Predictions of a model fitted to DFT (not simulated directly)

formula  theory  remark  Young's modulus [GPa]
amorphous P60Ir27Si13 oxide  ML-r2SCAN+rVV10  a learned potential made the glass  63
Ge38Si20Te26Se16 glass  ML-r2SCAN+rVV10  a learned potential made the glass  37.4
amorphous Al63Mg34B3 oxide  ML-r2SCAN+rVV10  a learned potential made the glass  136
Si0.77La0.13B0.1O1.54N0.23 glass  ML-r2SCAN+rVV10  a learned potential made the glass  75
amorphous Co85B11Nb4  ML-DFT-r2SCAN  a learned potential made the glass; the modulus is about 15% above a fully relaxed glass's  165
Sr0.78B0.22O0.578N0.354 glass  ML-r2SCAN+rVV10  a learned potential made the glass  46.3
Ge9Si28Te43S20 glass  ML-r2SCAN+rVV10  a learned potential made the glass  17.5
amorphous Si55Al35Sr10 oxynitride with 20% N  ML-r2SCAN+rVV10  a learned potential made the glass  109
amorphous Ta73B27 at 2.901 g/cm³  ML-r2SCAN+rVV10  a learned potential made the glass  309
(Ga2O3)0.423(In2O3)0.378(ZnO)0.198 glass  ML-r2SCAN+rVV10  a learned potential made the glass  109
amorphous Hf74Zn26 oxide  ML-r2SCAN+rVV10  a learned potential made the glass  137
(SiO2)0.75(B2O3)0.137(Al2O3)0.054(ZrO2)0.06 glass  ML-r2SCAN+rVV10  a learned potential made the glass  56
Si41C8N11H40 glass (at.%, density 2.322 g/cm³)  ML-r2SCAN+rVV10  a learned potential made the glass  112
non-crystalline Fe48Co39B13  ML-DFT-r2SCAN  a learned potential made the glass; the modulus is about 15% above a fully relaxed glass's  165
non-crystalline Co61Nb10Si22B7  ML-DFT-r2SCAN  a learned potential made the glass; the modulus is about 15% above a fully relaxed glass's  184
Bi48Te45S7 glass  ML-r2SCAN+rVV10  a learned potential made the glass  23.6
Ge55As27Te18 glass  ML-r2SCAN+rVV10  a learned potential made the glass  45.7
Ni14Si17N18H51 glass (density 2.217 g/cm³)  ML-r2SCAN+rVV10  a learned potential made the glass  97
B77C5N6H12 glass (at.%, density 1.538 g/cm³)  ML-r2SCAN+rVV10  a learned potential made the glass  117
(In2O3)0.617(SnO2)0.25(Ga2O3)0.05(ZnO)0.083 glass  ML-r2SCAN+rVV10  a learned potential made the glass  112
Al51Te7Se42 glass  ML-r2SCAN+rVV10  a learned potential made the glass  48.2
(ZrO2)0.785(HfO2)0.168(La2O3)0.047 glass  ML-r2SCAN+rVV10  a learned potential made the glass  134
Si0.9Ca0.1O1.681N0.146 glass  ML-r2SCAN+rVV10  a learned potential made the glass  77
amorphous Al61Bi39 oxide  ML-r2SCAN+rVV10  a learned potential made the glass  87
Si0.71Sr0.29O1.16N0.366 glass  ML-r2SCAN+rVV10  a learned potential made the glass  84
(MgO)0.64(Y2O3)0.124(SrO)0.236 glass  ML-r2SCAN+rVV10  a learned potential made the glass  95
(ZrO2)0.6(HfO2)0.22(SiO2)0.18 glass  ML-r2SCAN+rVV10  a learned potential made the glass  126
(ZnO)0.538(GeO2)0.274(WO3)0.173(Ga2O3)0.015 glass  ML-r2SCAN+rVV10  a learned potential made the glass  68
amorphous As42Zr35Se23  ML-r2SCAN+rVV10  a learned potential made the glass  64
Hf0.69Lu0.2Al0.11O0.738N0.738 glass  ML-r2SCAN+rVV10  a learned potential made the glass  155
Si0.63B0.28Al0.09O1.32N0.33 glass  ML-r2SCAN+rVV10  a learned potential made the glass  79
Ir5C95 glass (density 2.781 g/cm³)  ML-r2SCAN+rVV10  a learned potential made the glass  495